{"formula": "Sr2Pt4As3", "sg": "I-4m2", "xc": "ML-DFT-r2SCAN", "shear modulus [GPa]": 27}
{"formula": "SiCaOxNy glass (Si:Ca = 87:13, O:N = 81:19)", "xc": "ML-r2SCAN with HSE06's shift", "remark": "a learned potential made the glass; this method failed a lab check", "predicted optical band gap (Tauc) [eV]": 5.8}
{"formula": "C16 Hf1 Nb8 Zr7", "sg": "P-1, #2", "xc": "ML-DFT-r2SCAN", "formation energy from the elements [eV atom⁻¹]": -0.8}
{"formula": "Bi3 Ge4 Si1", "sg": "P2/c, #13", "case": "(010) slab", "xc": "ML-r2SCAN+rVV10", "γ_surf [J m⁻²]": 0.5}
{"formula": "β-Al0.25In0.25Ga1.5O3/β-Ga1.25Al0.75O3 heterojunction, pseudomorphic on β-Al0.5Ga1.5O3(−201)", "xc": "an ML model of a dielectric-dependent hybrid + spin-orbit coupling", "remark": "this method failed a lab check", "E_v(β-Al0.25In0.25Ga1.5O3) - E_v(β-Al0.75Ga1.25O3) [eV]": 0.3}
{"formula": "Ge0.09As0.1Sb0.09S0.72 glass", "xc": "an ML model of a learned potential", "ρ [g/cc]": 2.9}
{"formula": "Cl1 Mo1 Na3 O4", "sg": "P4/nmm, #129", "xc": "ML-DFT-r2SCAN", "incompressibility [GPa]": 39}
{"formula": "Au2 Ra1 S4", "sg": "I4_1/a, #88", "case": "at 300 kelvin", "xc": "ML-DFT-r2SCAN", "isotopically pure κ_ph [W/m-K]": 5}
{"formula": "La0.53Si0.42Ti0.05O1.735 glass", "xc": "ML-DFT-r2SCAN", "remark": "a learned potential made the glass", "form. energy [eV atom⁻¹]": -3.4}
{"formula": "zinc selenide", "sg": "Fm-3m, #225", "case": "migration of the Se interstitial, path: the easiest", "xc": "ML-r2SCAN on a learned potential's paths", "migration energy barrier [eV]": 0.2}
{"formula": "Cd3 Mg2 O6 Zn1", "sg": "C2/m, #12", "xc": "ML-DFT-r2SCAN", "hole effective mass [m_0]": 1.3}
{"formula": "Al1 Sn2 Zr5", "sg": "I4/mcm, #140", "xc": "ML-DFT-r2SCAN", "incompressibility [GPa]": 111}
{"formula": "Fm-3m Mg2Sn(110) on Fd-3m C(100), fit 2", "xc": "ML-r2SCAN+rVV10", "remark": "this method failed a lab check", "work of separation [J m⁻²]": 2.5}
{"formula": "N8 Zr7", "sg": "P-1, #2", "case": "(1-10) slab", "xc": "an ML model of the study of adsorption in HSE06+D4 (starting from r2SCAN's structures)", "HSE06+D4 adsorption energy of nitrogen [eV]": 0.4}
{"formula": "Tb2Ti2O5S2", "sg": "I4/mmm", "case": "(101) surface, from the bulk band edges", "xc": "ML-DFT-r2SCAN", "remark": "4f levels left out", "E_vac − E_VBM [eV]": 5.5}
{"formula": "amorphous Si56Sn37Sr7 oxide", "xc": "ML-DFT-r2SCAN", "remark": "a learned potential made the glass", "total dielectric constant (electronic + ionic)": 8}
{"formula": "Se4 Si1 Zn2", "sg": "I-42m, #121", "case": "(101) slab, from the bulk band edges", "xc": "ML-r2SCAN+rVV10", "E_vac − E_VBM [eV]": 6.3}
{"formula": "Ag1 Cs1 S3 Si1", "sg": "C2/m, #12", "xc": "ML-r2SCAN+rVV10", "incompressibility [GPa]": 20}
{"formula": "crystalline TaWC2 on ZrO2, with 2 O/nm² at the interface", "xc": "ML-DFT-r2SCAN", "remark": "a learned potential made the glass", "rigid work of separation [J m⁻²]": 3.6}
{"formula": "GaSb/In0.1875Al0.25Ga0.5625As0.3125Sb0.6875 heterojunction, pseudomorphic on In0.25Ga0.75As(001)", "xc": "ML-HSE06 + spin-orbit coupling", "remark": "this method failed a lab check", "E_v(GaSb) - E_v(In0.1875Al0.25Ga0.5625As0.3125Sb0.6875) [eV]": 0.3}
{"formula": "Ge (110) covered by TeO3 (11-20)", "xc": "ML-r2SCAN+rVV10", "remark": "this method failed a lab check", "work of separation [J m⁻²]": 3.1}
{"formula": "Cu2 O4 Pu1", "sg": "Pbam, #55", "xc": "ML-DFT-r2SCAN", "conduction-band effective mass [m_0]": 4}
{"formula": "Ag2 Ga1 In1 Te4", "sg": "I-4, #82", "case": "B in an interstitial position, Δμ at the growth limit of lowest defect ΔH_f", "xc": "ML-r2SCAN+rVV10 with HSE06 band edges", "remark": "further charges may be stable", "formation energy for E_F in the middle of the band gap [eV]": 3.5}
{"formula": "Ag6 Au17 Ni1", "sg": "P-62m, #189", "case": "(10-10) slab", "xc": "ML-DFT (LDA)", "γ_surf [J m⁻²]": 1.2}
{"formula": "Mo1 Nb7", "sg": "I4/mmm, #139", "case": "(101) slab", "xc": "ML-DFT-r2SCAN", "γ_surf [J m⁻²]": 2.6}
{"formula": "Ag0.5K0.5TaO3/Ba0.5Ca0.5Zr0.5Ge0.5O3 heterojunction, pseudomorphic on La0.5Y0.5ScO3(001)", "xc": "an ML model of a dielectric-dependent hybrid + spin-orbit coupling", "remark": "this method failed a lab check", "E_c(Ba0.5Ca0.5Zr0.5Ge0.5O3) - E_c(K0.5Ag0.5TaO3) [eV]": 2.2}
{"formula": "V6C5 (0001) covered by Pt (111)", "xc": "ML-r2SCAN+rVV10", "remark": "this method failed a lab check", "work of separation [J m⁻²]": 5.3}
{"formula": "H28C15N15O10", "sg": "P-31m, #162", "xc": "ML-DFT-r2SCAN", "isotropic average of the lattice thermal conductivity tensor at 300 K without isotopic disorder (phonon Boltzmann equation, r2SCAN meta-GGA) [W/m-K]": 2.1}
{"formula": "K2 Mg3 Te4", "sg": "Ccc2, #37", "xc": "ML-r2SCAN+rVV10", "shear modulus [GPa]": 10}
{"formula": "In3 Se6 Y1", "sg": "R3, #146", "xc": "ML-DFT-r2SCAN", "shear modulus [GPa]": 21}
{"formula": "amorphous Y60Si40 oxynitride with 5% N", "xc": "ML-DFT-r2SCAN", "remark": "a learned potential made the glass", "predicted band gap E_g including band-tail states [eV]": 4.1}
{"formula": "Ge1 Pt3 Se5", "sg": "R-3m, #166", "xc": "ML-r2SCAN+rVV10", "incompressibility [GPa]": 63}